Rough figures, taken from calculations and perturbed at random.

The approximate r2SCAN meta-GGA prediction for the migration barrier (in all three dimensions) of interstitial F diffusion in zinc-blende AlAs (q=-1) is about 1.25 eV.
Question: For interstitial Au diffusion in ordered ferroelectric Hf0.5Zr0.5O2 (q=+3) (remark: r2SCAN's barrier changed by +0.33 eV from the smaller supercell to the larger, so it may not be converged in the cell's size), what is the migration barrier (along [1 0 0]) in approximate HSE06 hybrid DFT? Answer: 2.22 eV.
The migration barrier (in all three dimensions) for interstitial Zn diffusion in rock-salt MgO (q=+2), according to approximate r2SCAN meta-GGA, is about 0.9 eV.
Note on N migration by the interstitial mechanism in ZnS (F-43m, zinc-blende, charge -1): migration barrier (in all three dimensions) with approximate r2SCAN meta-GGA is 1.42 eV.
For a system consisting of Se migration by the vacancy mechanism in InP (F-43m, zinc-blende, on P's site, paired with a vacancy of P, charge 0), the approximate r2SCAN meta-GGA migration barrier (in all three dimensions) is 1.7 eV.
This section concerns interstitial As diffusion in α-quartz GeO2 (q=+3), whose migration barrier (along [0 1 0]) in approximate HSE06 hybrid DFT is about 1.2 eV.
With approximate r2SCAN meta-GGA, the migration barrier (in all three dimensions) for vacancy-assisted diffusion of substitutional Ga on Si sites in diamond-cubic Si (q=-1, unpaired electrons: 2) is 1.08 eV.
We report the approximate r2SCAN meta-GGA migration barrier (in all three dimensions) for interstitial vanadium diffusion in garnet Al5O12Y3 (q=+4, unpaired electrons: 1) (remark: In r2SCAN a form with the displaced host atom further from the guest, or the host further rearranged, lies up to 0.2 eV below the lowest compact form) as 0.9 eV.
This section concerns interstitial Mo diffusion in diamond-cubic Ge (q=0) (remark: At the highest saddle the closed shell isn't the lowest electronic state; If the spin changes on the way, to 2 unpaired electrons, the barrier in r2SCAN in the smaller cell could be as low as 0.80 eV; If the spin changes on the way, to 4 unpaired electrons, the barrier in r2SCAN could be as low as 0.80 eV; If the spin changes on the way, to 4 unpaired electrons, the barrier in HSE06 could be as low as 0.87 eV), whose migration barrier (in all three dimensions) in approximate HSE06 hybrid DFT is 1.68 eV.
The approximate r2SCAN meta-GGA result for the migration barrier (in all three dimensions) of Si migration by the vacancy mechanism in Nb (Im-3m, bcc, on Nb's site, paired with a vacancy of Nb) is about 1.01 eV.
System: interstitial Mg diffusion in tetragonal OSn (q=+2) (remark: r2SCAN's barrier changed by +0.50 eV from the smaller supercell to the larger, so it may not be converged in the cell's size); functional: approximate r2SCAN meta-GGA; migration barrier (in all three dimensions): about 1.2 eV.
Approximate HSE06 hybrid DFT puts the migration barrier (in all three dimensions) for interstitial Ge diffusion in bixbyite O3Sc2 (q=0) at about 1.48 eV.
